Estimates, from a fitted model

Columns: ML-estimated band gap [eV]; ML-estimated Debye temperature Θ_D [K]
SrGeAg<sub>2</sub>Se<sub>4</sub>: 1.38 176
Ge0.09Pb0.91S: 0.76 186
Ca0.4Mn0.6SiN2: 3.26 674
KNaSn2O5: 3.62 414
Te<sub>0.96</sub>S<sub>0.04</sub>Pb<sub>2</sub>Se: 0.26 167
calcium vanadium selenide (Ca<sub>3</sub>V<sub>2</sub>Se<sub>8</sub>) [#64]: 0.95 210
Sr<sub>0.94</sub>Ba<sub>0.06</sub>Nb<sub>2</sub>V<sub>2</sub>O<sub>11</sub>: 2.05 399
BeGeAs2: 1.44 410
titanium tin selenide (TiSnSe<sub>4</sub>): 0.45 206
LiInTi3O8: 3.50 526
GdIn<sub>0.8</sub>Sc<sub>0.2</sub>Y<sub>2</sub>O<sub>6</sub>: 4.66 434
Ga<sub>3</sub>SF<sub>7</sub>: 5.18 349
NaK<sub>0.08</sub>B<sub>0.92</sub>C<sub>4</sub>N<sub>4</sub>: 7.62 196
Na4Fe2Mo4WO20: 2.20 345
Rb4Ge3B1.5Nd4.5O17: 4.92 370
Hg0.98Pd0.02O: 2.13 143
Y<sub>2</sub>Ni<sub>0.9</sub>Co<sub>0.1</sub>MnO<sub>6</sub>: 1.61 488
sodium zinc copper sulfide (NaZn<sub>2</sub>Cu<sub>3</sub>S<sub>5</sub>): 1.38 287
Rb3MoO4F3: 3.68 217
V<sub>0.1</sub>GaI<sub>2.9</sub>O<sub>9</sub>: 3.41 263
BaSi(BO3)2: 7.25 521
K<sub>11</sub>VAgSb<sub>3</sub>Te<sub>13</sub>: 1.13 135
rubidium yttrium nitride (Rb<sub>2</sub>YN<sub>12</sub>): 4.69 253
cesium copper telluride (CsCu<sub>5</sub>Te<sub>3</sub>): 0.87 172
thulium platinum oxide (Tm<sub>2</sub>Pt<sub>2</sub>O<sub>7</sub>): 2.06 390
PtS<sub>0.8</sub>O<sub>1.2</sub>: 1.33 254
SnHgS3: 1.82 189
HgCu2SiTe4: 0.84 194
Cs0.9La0.1Tm7S11: 2.15 253
lithium iron cobalt nitride (Li<sub>3</sub>Fe<sub>0.1</sub>Co<sub>0.9</sub>N<sub>2</sub>): 1.34 552
Yb<sub>2</sub>SiBi<sub>2</sub>C<sub>2</sub>O<sub>12</sub>: 3.68 365
ordered BeGeAs<sub>1.5</sub>P<sub>0.5</sub>: 1.49 428